Learned estimates of DFT results for materials that may not exist (not calculations)

Formula  Theory  Remark  Result
CaTiO₃(100)/TiO₂(100) [P4₂/mnm] heterointerface, lattice match 3  ML-r2SCAN+rVV10 with HSE06 band edges  -  hole barrier from CaTiO₃ into TiO₂ -0.73 eV
F-43m GaN(110) on F-43m AlAs(110)  ML-r2SCAN+rVV10 with HSE06 band edges  -  hole barrier from GaN into AlAs -1.40 eV
LaOF(100)/CuGaSe₂(101) heterointerface  ML-r2SCAN+rVV10 with HSE06 band edges  -  hole barrier from LaOF into CuGaSe₂ -2.06 eV
MgI₂(0001)/tetragonal BaTiO₃(100) heterointerface  ML-r2SCAN+rVV10 with HSE06 band edges  -  hole barrier from MgI₂ into BaTiO₃ 0.43 eV
MgBr₂(0001)/TbN(100) heterointerface, lattice match 2  ML-r2SCAN+rVV10 with HSE06 band edges  4f levels left out  hole barrier from MgBr₂ into TbN -4.45 eV
cubic GaN(100)/KMgF₃(100) heterointerface  ML-r2SCAN+rVV10 with HSE06 band edges  -  hole barrier from GaN into KMgF₃ 4.19 eV
CaTe(100)/Ho₂O₃(110) heterointerface  ML-r2SCAN+rVV10 with HSE06 band edges  4f levels left out  hole barrier from CaTe into Ho₂O₃ 2.83 eV
Fm-3m HfO2(111) on I-42d CuInS2(101)  ML-r2SCAN+rVV10 with HSE06 band edges  -  hole barrier from HfO₂ into CuInS₂ -2.59 eV
CaO(100)/CuInS₂(101) heterointerface  ML-r2SCAN+rVV10 with HSE06 band edges  -  hole barrier from CaO into CuInS₂ -0.76 eV
cubic C(110)/cubic GaN(111)A heterointerface  ML-r2SCAN+rVV10 with HSE06 band edges  -  hole barrier from C into GaN 0.64 eV
I41/amd Mg2NF(001) on Amm2 BaTiO3(100), fit 3  ML-r2SCAN+rVV10 with HSE06 band edges  -  hole barrier from Mg₂NF into BaTiO₃ 1.38 eV
rhombohedral CuAlO₂(01-12)/CdTe(110) heterointerface  ML-r2SCAN+rVV10 with HSE06 band edges  -  hole barrier from CuAlO₂ into CdTe -0.65 eV
CuAlSe₂(101)/MgV₂O₆(001) heterointerface  ML-r2SCAN+rVV10 with HSE06 band edges  -  hole barrier from CuAlSe₂ into MgV₂O₆ 2.82 eV
CaGeN₂(110)/InP(100) heterointerface  ML-r2SCAN+rVV10 with HSE06 band edges  -  hole barrier from CaGeN₂ into InP -0.85 eV
Sc₄C₃(100)/AgSbF₆(100) heterointerface  ML-r2SCAN+rVV10 with HSE06 band edges  -  hole barrier from Sc₄C₃ into AgSbF₆ 3.62 eV
I41/a BaWO4(101) on R-3m MgCN2(01-12)  ML-r2SCAN+rVV10 with HSE06 band edges  -  hole barrier from BaWO₄ into MgCN₂ -1.77 eV
Pnma Ca2Ge(001) on P21/m Zn3Mo2O9(001)  ML-r2SCAN+rVV10 with HSE06 band edges  -  hole barrier from Ca₂Ge into Zn₃Mo₂O₉ 3.81 eV
Fm-3m Na2Te(110) on P63/mmc WSe2(0001)  ML-r2SCAN+rVV10 with HSE06 band edges  -  hole barrier from Na₂Te into WSe₂ -0.05 eV
Cmcm InI(010) on P-4m2 InGaAs2(112) [zincblende (110)]  ML-r2SCAN+rVV10 with HSE06 band edges  -  hole barrier from InI into InGaAs₂ -0.14 eV
TiO₂(112) [I4₁/amd]/Zn₂SnO₄(100) [spinel (110)] heterointerface, lattice match 2  ML-r2SCAN+rVV10 with HSE06 band edges  -  hole barrier from TiO₂ into Zn₂SnO₄ -0.68 eV
LiOH(001)/ScAlN₂(010) [wurtzite (10-10)] heterointerface  ML-r2SCAN+rVV10 with HSE06 band edges  -  hole barrier from LiOH into ScAlN₂ -3.19 eV
SiS₂(010)/CaCrO₄(100) heterointerface, lattice match 2  ML-r2SCAN+rVV10 with HSE06 band edges  -  hole barrier from SiS₂ into CaCrO₄ 1.57 eV
P63mc CdS(11-20) on Fd-3m Si(111)  ML-r2SCAN+rVV10 with HSE06 band edges  -  hole barrier from CdS into Si -1.49 eV
Ba₃In₂O₆(001)/Gd₃BiO₃(001) heterointerface  ML-r2SCAN+rVV10 with HSE06 band edges  4f levels left out  hole barrier from Ba₃In₂O₆ into Gd₃BiO₃ -3.10 eV
LaN(100)/AgAlTe₂(110) heterointerface  ML-r2SCAN+rVV10 with HSE06 band edges  -  hole barrier from LaN into AgAlTe₂ -0.02 eV
BaHfN₂(001)/Gd₂O₃(110) heterointerface  ML-r2SCAN+rVV10 with HSE06 band edges  4f levels left out  hole barrier from BaHfN₂ into Gd₂O₃ 2.42 eV
SnF₄(001)/cubic perovskite KCaF₃(100) heterointerface, lattice match 2  ML-r2SCAN+rVV10 with HSE06 band edges  -  hole barrier from SnF₄ into KCaF₃ -3.57 eV
Fd-3m CoAl2O4(100) on Pm-3m PbTiO3(100)  ML-r2SCAN+rVV10 with HSE06 band edges  -  hole barrier from CoAl₂O₄ into PbTiO₃ -0.40 eV
GaP(110)/CuInTe₂(001) heterointerface, lattice match 2  ML-r2SCAN+rVV10 with HSE06 band edges  -  hole barrier from GaP into CuInTe₂ -0.63 eV
R-3m Cs2O(0001) on R-3m AgScO2(01-12)  ML-r2SCAN+rVV10 with HSE06 band edges  -  hole barrier from Cs₂O into AgScO₂ 2.62 eV
polar orthorhombic ZrO₂(100)/Ca₂GeO₄(100) heterointerface  ML-r2SCAN+rVV10 with HSE06 band edges  -  hole barrier from ZrO₂ into Ca₂GeO₄ -0.35 eV
Lu₂Ti₂O₇(100)/SrO(100) heterointerface, lattice match 2  ML-r2SCAN+rVV10 with HSE06 band edges  -  hole barrier from Lu₂Ti₂O₇ into SrO -0.63 eV